Wherever a method is named below, the value is a machine-learned estimate of what it would give, not a calculation or measurement. Some random noise has been added.

As for a single Ru interstitial at the interface of Si(110) with an overlayer of Pd2Ga (remark: an idealized interface), the segregation energy (dopant energy at the best interface site minus that inside the semiconductor) with ML-predicted r2SCAN comes out at -1.6 eV.
The ML-predicted r2SCAN data give the bulk-to-interface transfer energy (dopant energy at the best interface site minus that in the semiconductor) for an interstitial Hf atom sitting between the ZrGe (FeB type) film and the Si(111) surface (remark: an idealized interface) as -1.6 eV.
Turning to one H atom in an interstitial position where amorphous Ta0.9Nb0.1O2.5 meets Si(001) (remark: an idealized interface; a learned potential made the glass), the ML-predicted r2SCAN best-site segregation energy amounts to -0.8 eV.
If ML-predicted r2SCAN is used for an interstitial Co atom at an interface site in the Yb (fcc)/Ge(110) stack (remark: an idealized interface), the resulting segregation energy (best interface site versus semiconductor bulk, negative values favour pile-up) is -1.57 eV.
Our ML-predicted r2SCAN estimate of the interfacial segregation energy (energy at the preferred interface site, taking the semiconductor interior as zero) for an extra Zr atom between lattice sites at the Ge(110) face beneath a layer of Hf3Ge2 (remark: an idealized interface) is -3.1 eV.
Question: For the Er (hcp)/Si(111) interface with an extra Sc atom between lattice sites (remark: an idealized interface), what is the segregation energy per dopant atom in ML-predicted r2SCAN? Answer: -0.70 eV.
